Predictions of a model fitted to DFT for possibly hypothetical materials (not first-principles results):

SrIn2O(BO3)2 (R-3c), at 300 K by ML-r²SCAN -> isotopically pure lattice thermal conductivity 2.35 W/m-K
Ag2BeS2 (#14) by ML-r2SCAN+rVV10 -> isotopically pure average lattice thermal conductivity at 300 K (r2SCAN, BTE) 0.63 W/m-K
Ca9Ho2Hf2Co3O19 (#11), evaluated at temperature T = 300 K by ML-r²SCAN -> isotopically pure lattice thermal conductivity 3.01 W/m-K
Mg4CoTe4Se (#82), evaluated at temperature T = 300 K by ML-r2SCAN+rVV10 -> isotopically pure lattice thermal conductivity 9.4 W/m-K
Mn2Cr3Bi2O13 (#34), evaluated at temperature T = 300 K by ML-r2SCAN+U -> isotopically pure lattice thermal conductivity 4.8 W/m-K
Ti5WC3O19 (#194), evaluated at temperature T = 300 K by ML-r²SCAN -> isotopically pure lattice thermal conductivity 2.12 W/m-K
K14Mg3Fe2Ge3Te18 (#9), temperature: 300 by ML-r²SCAN -> isotopically pure average lattice thermal conductivity at 300 K (r2SCAN, BTE) 0.311 W/m-K
Sr2SiS4 (#4), temperature: 300 by ML-r²SCAN -> isotopically pure average lattice thermal conductivity at 300 K (r2SCAN, BTE) 0.71 W/m-K
ZnGa2SiP4 (Ibam) by ML-r2SCAN+rVV10 -> isotopically pure average lattice thermal conductivity at 300 K (r2SCAN, BTE) 29.4 W/m-K
Mg2BeTe2S (#70), temperature: 300 by ML-r²SCAN -> isotopically pure average lattice thermal conductivity at 300 K (r2SCAN, BTE) 4.4 W/m-K
Al16Si8TeSe7 (I-4) by ML-r²SCAN -> isotopically pure average lattice thermal conductivity at 300 K (r2SCAN, BTE) 13.4 W/m-K
Ca4Mg2MoSeO12 (#5), evaluated at temperature T = 300 K by ML-r²SCAN -> isotopically pure lattice thermal conductivity 3.7 W/m-K